Ag(001) on La2SiO5(−101) (X1 oxyorthosilicate structure) by ML-r2SCAN+rVV10 with HSE06 band edges -> electron barrier 2.81 eV
Ta18Te82 glass by ML-r2SCAN+rVV10 (remark: a learned potential made the glass) -> Young's modulus 23.0 GPa